# Values estimated by a neural network for known or invented materials

TlCl(110) [Pm-3m]/RuSi(110) [P213] junction by ML-r²SCAN+rVV10 with HSE06 band edges => valence band offset E_v(TlCl) − E_v(RuSi) -1.67 eV
amorphous In66Ga19Si12Hf3 oxide by ML-DFT-r2SCAN (remark: a learned potential made the glass) => zero-frequency dielectric constant 13.9
1L SnS/PdBi2 by ML-r²SCAN+rVV10 => work per unit area to rigidly separate the interface 0.41 J m-2
1L MoTe2/TaSe2 by ML-r²SCAN+rVV10 => work per unit area to rigidly separate the interface 0.34 J m-2
1L BiOI/Rh(111) by ML-r²SCAN+rVV10 with HSE06 band edges (remark: this method failed a lab check) => barrier height Φ_Bn -0.41 eV
Na3MoO3Cl (space group Pmn21) by ML-DFT-r2SCAN => predicted VBM–CBM gap 1.83 eV
CaF12Ta2 (space group R-3) by ML-r²SCAN+rVV10 => effective mass of holes 27.0 m_0
RbBaLuIrO6 (space group F-43m) by ML-DFT-r2SCAN => mean κ_lat at 300 K with no phonon–isotope scattering (r2SCAN phonon BTE) 6.3 W/m·K
Gd3Si5 on 3C-SiC(001) by ML-DFT-r2SCAN => interface energy 1.88 J m-2
amorphous Te-Ge-Sb (26 at.% Ge and 19 at.% Sb, balance Te) by ML-r²SCAN+D3 (remark: a learned potential made the glass) => energy of formation 0.03 eV/atom
CGe7In11Sr14 (space group P63) by ML-DFT-r2SCAN (remark: without LO-TO splitting) => highest optical phonon frequency at Γ 315 cm⁻¹
Ti(0001)–CaF2(111) interface by ML-r²SCAN+rVV10 with HSE06 band edges => barrier height Φ_Bn 2.44 eV
(11-20) Bi2CrTm6 surface (space group P-62m) by ML-DFT-r2SCAN => work function 3.21 eV
KxAg1−xTaO3 (x = 0.5)/CaSnO3 grown on CaTiO3(001) by an ML model of a dielectric-dependent hybrid + SOC (remark: this method failed a lab check) => conduction band offset E_c(CaSnO3) − E_c(K0.5Ag0.5TaO3) 0.90 eV
GaInMgSe4 (space group I-4), gallium antisite on the magnesium site by ML-DFT-HSE06 (remark: further charges may be stable) => transition level ε(0/1-) measured from the VBM 2.42 eV
Br2Fe2S (space group Pc) by ML-DFT-HSE06 => predicted VBM–CBM gap 2.50 eV
Ba2Bi4In2La (space group C2/m) by ML-r²SCAN+rVV10 => compression modulus 35.0 GPa
GeS7Sb4 (space group P21/m), substitutional holmium on the antimony site, at the allowed chemical potentials that minimize its formation energy by ML-r²SCAN+rVV10 with HSE06 band edges (remark: further charges may be stable) => defect formation energy at mid-gap 0.42 eV
CoSi on SiGe(001) by ML-r²SCAN with HSE06 band edges (remark: this method failed a lab check) => barrier height Φ_Bn 0.76 eV
Ir(111) on B2O3(01−11) (trigonal boria structure) by ML-r²SCAN+rVV10 with HSE06 band edges => barrier height Φ_Bn 4.02 eV
Li3NdOSe2 (space group P4/nmm) by ML-DFT-HSE06 (remark: 4f levels left out) => predicted VBM–CBM gap 3.35 eV
(010) Bi3Mn2P12Sn3Ti4 surface (space group Fmmm) by ML-DFT-r2SCAN => surface energy σ 0.48 J m-2
BaY6Zn4 (space group P-6m2), (10-10) surface by ML-RPBE => RPBE-calculated chlorine adsorption energy ΔE_Cl* -3.03 eV
Fe4MnZn (space group P-1) by ML-DFT-r2SCAN => compression modulus 135 GPa
Ra3Al2Fe4O12 (space group P-1) by ML-DFT-r2SCAN => CBM effective mass 35 m_0
ordered KRbBa0.5Sr0.5F4 (space group I-42d) by ML-r²SCAN+rVV10 => E_form -3.46 eV/atom
InxAl1−xAs (x = 0.3125)/Al0.8125Ga0.1875As0.6875Sb0.3125 grown on In0.5625Al0.4375As(001) by ML-HSE06 + SOC (remark: this method failed a lab check) => valence band offset E_v(In0.3125Al0.6875As) − E_v(Al0.8125Ga0.1875As0.6875Sb0.3125) -0.27 eV
BeBr6Cl5Cs3Si3 (space group P1) by ML-r²SCAN+rVV10 => predicted VBM–CBM gap 2.83 eV
Ga2Ni9W (space group P4/mmm) by ML-DFT-r2SCAN => predicted VBM–CBM gap 0.00 eV
V3Pt on a β-Ga2O3(010) substrate by ML-r²SCAN with HSE06 band edges (remark: this method failed a lab check) => barrier height Φ_Bn 0.26 eV
Ba5Nb4O15(0001) [P-3m1]/KBr(110) [Fm-3m] junction by ML-r²SCAN+rVV10 (remark: this method failed a lab check) => W_sep 0.43 J m-2
F6Ga2H2Mg (space group P-3m1), fluorine interstitial by ML-DFT-HSE06 (remark: further charges may be stable) => transition level ε(0/1-) measured from the VBM 2.34 eV